Every entry in this file is a machine-learned estimate of what the listed functional would return, not a calculated or measured result. Some random noise has been added.

ML-estimated r2SCAN meta-GGA interfacial segregation energy (energy at the preferred interface site, taking the semiconductor interior as zero) for the Ta interstitial at the plane of contact between VGe₂ and Si(110) (remark: an idealized interface): about -2.8 eV.
In ML-estimated r2SCAN meta-GGA, the best-site segregation energy (interface minus semiconductor interior) associated with the Li interstitial where Be meets SiGe(001) (remark: an idealized interface) is -0.6 eV.
With the ML-estimated r2SCAN meta-GGA functional, the best-site segregation energy for Ag at an interstitial site at the boundary between Ge(001) and a film of ErGa₃ (remark: an idealized interface) works out to about -2.9 eV.
If you need the segregation energy per dopant atom for vanadium at an interstitial site at an interface site in the Al/SiGe(110) stack (remark: an idealized interface), ML-estimated r2SCAN meta-GGA gives about -2.79 eV.
At the ML-estimated r2SCAN meta-GGA level, the segregation energy (dopant energy at the best interface site minus that inside the semiconductor) for substitutional As at the Ni₃Si (Cu3Au type)/Ge(110) interface (remark: an idealized interface) is -1.09 eV.
In the ML-estimated r2SCAN meta-GGA description of the C-on-Si substitution at the interface between Ta₂AlC and Si(001) (remark: an idealized interface), the solute segregation energy (energy with the dopant at its preferred interface site less that with it in the semiconductor) is -1.0 eV.
Turning to the CrGe/Si(111) heterointerface hosting the Cu interstitial (remark: an idealized interface), the ML-estimated r2SCAN meta-GGA bulk-to-interface segregation energy amounts to -1.30 eV.
If ML-estimated r2SCAN meta-GGA is used for the RhGe/Ge(001) interface with the Ti_i defect (remark: an idealized interface), the resulting interfacial segregation energy (energy at the preferred interface site, taking the semiconductor interior as zero) is -3.1 eV.
Method: ML-estimated r2SCAN meta-GGA; property: interface segregation energy (lowest-energy interface site minus semiconductor bulk site); structure: an interface between Hf₃Ge₂ and Si(001) containing one Ta atom in an interstitial position (remark: an idealized interface); value: about -2.9 eV.
Within ML-estimated r2SCAN meta-GGA, the dopant segregation energy for the Co interstitial at the NiAs₂/Si(001) interface (remark: an idealized interface) comes to -1.02 eV.
Evaluating the energy of segregation (dopant at the optimal interface site minus dopant in the semiconductor) for interstitial Ag at an interface site in the Ni₃Si/Ge(001) stack (remark: an idealized interface) with ML-estimated r2SCAN meta-GGA gives about -2.0 eV.
The solute segregation energy (energy with the dopant at its preferred interface site less that with it in the semiconductor) obtained with ML-estimated r2SCAN meta-GGA for B on the Si sublattice sitting between the HfSn film and the Si(001) surface (remark: an idealized interface) is -0.6 eV.
Entry for interstitial Mn at the junction of In and Si(111) (remark: an idealized interface): ML-estimated r2SCAN meta-GGA segregation energy = -1.1 eV.
Note that the ML-estimated r2SCAN meta-GGA segregation energy per dopant atom for an interface between Pd₂Si and SiGe(110) containing a substitutional Mg atom (remark: an idealized interface) is -2.31 eV.
Checked the ML-estimated r2SCAN meta-GGA segregation energy per atom (most stable interface position minus a position inside the semiconductor) for the Ti_i defect at an interface site in the PtSi (MnP type)/Ge(111) stack (remark: an idealized interface) and got about -2.40 eV.
ML-estimated r2SCAN meta-GGA puts the best-site segregation energy (interface minus semiconductor interior) for S on a host lattice site at an interface site in the AuZn (relaxed from COD 1510322)/Si(110) stack (remark: an idealized interface) at about -2.2 eV.
In this work, the segregation energy per atom (most stable interface position minus a position inside the semiconductor) for the W_i defect where Mo₃Ge meets Si(001) (remark: an idealized interface) at the ML-estimated r2SCAN meta-GGA level is about -2.97 eV.
The bulk-to-interface segregation energy obtained with ML-estimated r2SCAN meta-GGA for a single Cl interstitial where V₅Si₃ meets SiGe(110) (remark: an idealized interface) is about -2.6 eV.
